Formula, Symmetry, Case, Theory, Remark, Result
monoclinic magnesium nickel scandium oxide (Mg10Ni5Sc4O21), "C2/m, no. 12", -, ML-r2SCAN+U, -, ΔEf -2.8 eV/atom
MgCr2Pt9, P4/mmm, -, ML-r2SCAN meta-GGA, -, ΔEf -0.4 eV/atom
melt-quenched amorphous (SiO2)0.59(GeO2)0.41, -, -, ML-r2SCAN+rVV10, a learned potential made the glass, elastic modulus 57 GPa
orthorhombic lanthanum hafnium tantalum oxide (LaHfTaO6), "Pna21, no. 33", "(010) face, from the bulk band edges", ML-r2SCAN meta-GGA, -, valence band maximum below the vacuum level 7.1 eV
Pt(111)/Cd2GeAs4(100) junction, -, -, ML-r2SCAN+rVV10, this method failed a lab check, work per unit area to separate the interface into two free surfaces 2.4 J/m²
Rh2O3(II)-type indium(III) oxide, -, "tungsten substituting for indium (W_In), under the most favorable growth conditions for the defect", ML-r2SCAN with HSE06 band edges, further charges may be stable, E_form (EF at midgap) -2.3 eV
Sc3TiN4, Cmmm, (310) surface, ML-RPBE, -, energy of nitrogen adsorption with the revised Perdew–Burke–Ernzerhof (RPBE) functional 1.3 eV
hexagonal Rh-Ca compound Rh2Ca5, "P63/mmc, no. 194", "Ca/Rh site exchange, charge: 0", ML-r2SCAN meta-GGA, -, swap energy ΔE_swap for two nearby atoms 2.6 eV